Predictions of a model fitted to DFT for known or invented materials (not first-principles results):

ML-r2SCAN+rVV10 run on NbAs(001) on top of CoPt(001) (remark: this method failed a lab check) finished: work of separation per unit area = 4.91 J/m2
ML-r2SCAN meta-GGA run on amorphous Si₀.₃₉C₀.₀₆N₀.₄₁H₀.₁₄ (ρ = 2.202 g/cm³) (remark: a learned potential made the glass) finished: static dielectric constant ε0 = 6.69
ML-RPBE run on Pt₃InBi₅ in P2/m, no. 10, (013) facet finished: adsorption energy of CO calculated with the RPBE functional = -0.81 eV
ML-HSE06 + spin-orbit coupling run on In₀.₈₁₂₅Ga₀.₁₈₇₅As₀.₁₈₇₅P₀.₆₈₇₅Sb₀.₁₂₅/In₀.₃₁₂₅Al₀.₆₈₇₅As₀.₆₂₅P₀.₃₇₅ heterojunction, (001) orientation, at the in-plane lattice constant of InP (remark: this method failed a lab check) finished: conduction band lineup (In₀.₃₁₂₅Al₀.₆₈₇₅As₀.₆₂₅P₀.₃₇₅ measured from In₀.₈₁₂₅Ga₀.₁₈₇₅As₀.₁₈₇₅P₀.₆₈₇₅Sb₀.₁₂₅) = 0.52 eV
ML-r2SCAN meta-GGA run on amorphous SiO2/HfO2 with an oxide layer of 50% La and 50% Eu (remark: a learned potential made the glass; this method failed a lab check; the HfO2 is largely crystalline) finished: threshold voltage shift = -0.540 V
ML-r2SCAN meta-GGA run on Y₅BiSb₄ in I4/m, no. 87 finished: bulk resistivity at room temperature = 24.1 μΩ·cm
ML-r2SCAN+rVV10 run on Rb2Yb2SbP in P4mm, at 300 K finished: isotopically pure lattice thermal conductivity = 1.63 W/(m K)
ML-HSE06 hybrid DFT run on GaNi₂ScO₅ in P2/c, no. 13 finished: enthalpy of formation = -2.18 eV per atom